Machine-learning estimates.

the InCr5S8 (0 1 -1) surface in P1 was studied in an ML model of the study of adsorption in HSE06+D4 (starting from r²SCAN+rVV10's structures), where its H adsorption energy (HSE06+D4) equals 0.00 eV. Au4Pt2Zn in C2/m was studied in ML-DFT-r2SCAN, where its formation energy from the elements equals -0.13 eV per atom. melt-quenched amorphous SiTaON (26.8 at.% Si, 8 at.% Ta, 48.2 at.% O and 16.9 at.% N) was studied in ML-DFT-r2SCAN (remark: a learned potential made the glass), where its per-atom formation energy equals -2.33 eV per atom. Ni3TiO5 in P-3 was studied in ML-r²SCAN+U, where its formation energy from the elements equals -1.88 eV per atom. 1L PdS2 contacted by IrTe2 was studied in ML-r²SCAN+rVV10 with HSE06 band edges (remark: this method failed a lab check), where its φ_Bn equals 0.95 eV. The (021) surface of CaSc2O4 in Pnma was studied in ML-RPBE, where its energy of hydrogen adsorption with the revised Perdew–Burke–Ernzerhof (RPBE) functional equals 0.73 eV. La8Y8Sn5Ge5Se2 in P4mm was studied in ML-DFT-r2SCAN, where its plasma energy ħω_p equals 1.97 eV. Within ML-r²SCAN+rVV10 with HSE06 band edges, a film of NiSi(001) (Pnma) on La2O3(01-11) (P-3m1) (remark: this method failed a lab check) is found to have a φ_Bn of 1.63 eV.